Neural-network predictions

CsMgScSe3 (P2_1/m, No. 11) was studied in ML-r2SCAN+rVV10, where its predicted least direct gap slope with log volume equals 0.85 eV.
Within ML-r2SCAN+rVV10, O6SnTi2 (P6_3/mcm, No. 193) is found to have a predicted least direct gap slope with log volume of -3.11 eV.
RhWO3 (P21/c) was studied in ML-r2SCAN+U, where its predicted least direct gap slope with log volume equals -0.55 eV.
Within ML-r2SCAN+rVV10, AlSbSe3 (P2_12_12_1, No. 19) is found to have a predicted least direct gap slope with log volume of 1.52 eV.
Ag3S8Sc3Zr (R-3m, No. 166) was studied in ML-r2SCAN, where its predicted least direct gap slope with log volume equals 2.71 eV.
Within ML-r2SCAN, CuGeO6Sr3 (C2/c, No. 15) is found to have a predicted least direct gap slope with log volume of 0.08 eV.
Within ML-r2SCAN, B3LaS6 (Pm, No. 6) is found to have a predicted least direct gap slope with log volume of 0.03 eV.
AgBa(SeO3)2 (C2/m) was studied in ML-r2SCAN, where its predicted least direct gap slope with log volume equals -0.05 eV.
Within ML-r2SCAN+U, CoCsMo7Ni21O44 (P-1, No. 2) is found to have a predicted least direct gap slope with log volume of 1.12 eV.
Within ML-r2SCAN+rVV10, C20H20Br2Cr2O4 (P-1, No. 2) is found to have a predicted least direct gap slope with log volume of 0.22 eV.
Within ML-r2SCAN, AgCd2O8P2 (P-1, No. 2) is found to have a predicted least direct gap slope with log volume of -1.01 eV.
Within ML-r2SCAN, KSSb (P2_1/c, No. 14) is found to have a predicted least direct gap slope with log volume of 1.20 eV.
Rb2Na14Pb3O14 (C2) was studied in ML-r2SCAN, where its predicted least direct gap slope with log volume equals -2.27 eV.
Within ML-r2SCAN+rVV10, C8H10K2O10 (P21/c) is found to have a predicted least direct gap slope with log volume of 0.52 eV.
BaGaIn3O7 (R3, No. 146) was studied in ML-r2SCAN, where its predicted least direct gap slope with log volume equals -4.96 eV.
F6InY (Fm-3m, No. 225) was studied in ML-r2SCAN, where its predicted least direct gap slope with log volume equals -6.61 eV.
Ge2O5S2Y2 (I4/mmm, No. 139) was studied in ML-r2SCAN, where its predicted least direct gap slope with log volume equals -4.12 eV.
B2C2Mg (Cmce, No. 64) was studied in ML-r2SCAN, where its predicted least direct gap slope with log volume equals 0.41 eV.
Within ML-r2SCAN+U, CaF8Ni2Sr (Cmmm, No. 65) is found to have a predicted least direct gap slope with log volume of -1.16 eV.
AlNiS7Sc3 (P6_3, No. 173) was studied in ML-r2SCAN, where its predicted least direct gap slope with log volume equals 1.71 eV.
Within ML-r2SCAN, Ho2S3 (R-3c) (remark: 4f levels left out) is found to have a predicted least direct gap slope with log volume of 1.33 eV.
C2N6Ti2Zn (Cmc2_1, No. 36) was studied in ML-r2SCAN, where its predicted least direct gap slope with log volume equals 0.78 eV.
Within ML-r2SCAN, Ga2La4O17TeTm6 (P-1, No. 2) (remark: 4f levels left out) is found to have a predicted least direct gap slope with log volume of -1.23 eV.
O10Sn3Ti2 (Cmmm, No. 65) was studied in ML-r2SCAN, where its predicted least direct gap slope with log volume equals -3.16 eV.
Within ML-r2SCAN+rVV10, C20H15ClN2O (P-1, No. 2) is found to have a predicted least direct gap slope with log volume of 0.89 eV.
Within ML-r2SCAN, AsHMg2O5 (P-1, No. 2) is found to have a predicted least direct gap slope with log volume of -2.99 eV.
MgSe5Zn4 (P3m1, No. 156) was studied in ML-r2SCAN+rVV10, where its predicted least direct gap slope with log volume equals -3.65 eV.
Within ML-r2SCAN, O3SbSc3 (C2/m, No. 12) is found to have a predicted least direct gap slope with log volume of -1.34 eV.
Within ML-r2SCAN, Mg3BeO4 (I-42m) is found to have a predicted least direct gap slope with log volume of -5.48 eV.
Within ML-r2SCAN+U, Hf2Ni3P2O12 (P-1) is found to have a predicted least direct gap slope with log volume of -1.24 eV.
AlAs8Au2InTe4 (P-1, No. 2) was studied in ML-r2SCAN+rVV10, where its predicted least direct gap slope with log volume equals 0.94 eV.
Ca2F2Se (I4/mmm, No. 139) was studied in ML-r2SCAN, where its predicted least direct gap slope with log volume equals -1.91 eV.